# Approximate values from a learned model for known or invented materials

- MgNiVO4 (C2221): ML-r2SCAN+U spacing of the two lowest conduction bands in the spin channel of the CBM 0.01 eV
- Ag2Li2NpO4 (No. 12): ML-DFT (r2SCAN) spacing of the two lowest conduction bands in the spin channel of the CBM 0.45 eV
- PuH2F (R-3m): ML-r2SCAN+rVV10 spacing of the two lowest conduction bands in the spin channel of the CBM 0.06 eV
- Rb2NaCeF6 (No. 225): ML-r2SCAN+U spacing of the two lowest conduction bands in the spin channel of the CBM 0.01 eV
- Ca2GdAsO6 (No. 14): ML-DFT (r2SCAN) spacing of the two lowest conduction bands in the spin channel of the CBM 0.03 eV
- Ru2Ce(NH3)10Cl10 (No. 12): ML-r2SCAN+rVV10 spacing of the two lowest conduction bands in the spin channel of the CBM 0.05 eV
- NiMnV(PO4)2F2 (No. 2): ML-r2SCAN+U spacing of the two lowest conduction bands in the spin channel of the CBM 0.09 eV
- Rb2RhPu3O12 (No. 2): ML-DFT (r2SCAN) spacing of the two lowest conduction bands in the spin channel of the CBM 0.12 eV